Machine-learning estimates, not calculations

## V (110) on ZrSi (111) (FeB structure)
ML-estimated r2SCAN+rVV10 results
remark: this method has passed no lab check, and failed one on pairs that react
work of separation: 3.9 J/m²

## NaHF2 (01-12) [R-3m]/HfO2 (10-1) [P21/c] stack
ML-estimated r2SCAN+rVV10 results
work of separation: 1.2 J/m²

## Pm-3m VIr3(111) on Fm-3m Ca(100)
ML-estimated r2SCAN+rVV10 results
work of separation: 2.7 J/m²

## Pt2Ge3 (100) [Pnma]/AgAlTe2 (103) [I-42d] stack
ML-estimated r2SCAN+rVV10 results
remark: this method failed a lab check: work of separation
work of separation: 1.5 J/m²